These calculated values have been blurred a little, so none is exact.

The approximate r2SCAN prediction for the substitutional impurity energy in the bulk of the germanium, referenced to the principal interfacial site of S in place of Ge at the interface of GaAs on Ge(110) (1.46×10¹⁴ per cm²) (remark: another sort of site lies lower) is 0.48 eV.
Question: For the GaAs/Ge(001) heterojunction with Al replacing an interfacial Ge atom (1.55×10¹⁴ cm⁻²), what is the substitutional impurity energy in the bulk of the germanium, referenced to the principal interfacial site in approximate r2SCAN? Answer: about 0.7 eV.
For In in place of Ge or Si at the interface of Ge on Si(111) (1.95×10¹⁴ per cm²), we find the approximate r2SCAN energy difference ΔE (substitutional site in the 2nd Si atomic plane minus main interfacial site) to be 0.3 eV.
At the approximate r2SCAN level, the energy of the Si-site substitutional defect in the first atomic layer on the Si0.5Ge0.5 side, relative to the primary interface site for Al in place of Ge or Si at the interface of Si0.5Ge0.5 on Si(001) (1.69×10¹⁴ per cm²) (remark: the alloy is an ordered stand-in) is 0.15 eV.
Entry for the Be-for-Al or Be-for-Ga substitution at the heterointerface of AlN on (0001)-oriented GaN (2.85×10¹⁴ cm⁻²): approximate r2SCAN energy for Al-site substitution in the second AlN atomic layer with respect to the main interfacial site = 0.26 eV.
This section concerns C_N at the Al0.25Ga0.75N/GaN(0001) interface (2.85×10¹⁴ cm⁻²), whose energy for N-site substitution in the Al0.25Ga0.75N interior with respect to the main interfacial site in approximate r2SCAN is about 0.30 eV.
Applied to interfacial F_i in Si0.5Ge0.5/Ge(001) (1.55×10¹⁴ cm⁻²) (remark: the alloy is an ordered stand-in), approximate r2SCAN gives the interfacial interstitial energy relative to the main interface site as 0.0 eV.
